These calculated values have been blurred a little, so none is exact

When the N_i defect paired with Si at a site normally held by C at nearest-neighbour distance in 4H-SiC is calculated with approximate HSE06 (remark: Si_C–N_i can rearrange into a lower defect), the +1/-1 thermodynamic level (from VBM) is 1.99 eV. We ran approximate HSE06 on C on Al's site next to Ga on Al's site in α-Al2O3 and found that its +3/+2 charge-state transition energy above the VBM is 0.6 eV. When the V_O defect and a single C atom replacing O on neighbouring sites in HfZrO4 (space group Pc) (an ordered alloy) is calculated with approximate HSE06, the E(-2/-4) − E_VBM is 5.1 eV. When the first-neighbour pair formed by F at a site normally held by O and a single N atom replacing O in polar orthorhombic HfO2 is calculated with approximate HSE06, the ε(+1/0) above the valence band maximum is 1.48 eV.